Values estimated by a neural network for real and hypothetical materials.

We ran ML-r2SCAN+rVV10 on amorphous Bi77Y23 oxynitride with 24% N (remark: a learned potential made the glass) and found that its formation energy is -1.57 eV/atom.
We ran ML-r2SCAN+rVV10 on a-Si0.72C0.06N0.07H0.15 (density 2.010 g/cm³) (remark: a learned potential made the glass) and found that its formation energy is 0.13 eV/atom.